Estimates from a network trained on simulations for materials that may not exist.

A neutral O vacancy in BaSbAsO6 in P312 (O-rich) was studied in ML-r2SCAN meta-GGA, where its E_f equals 3.6 eV.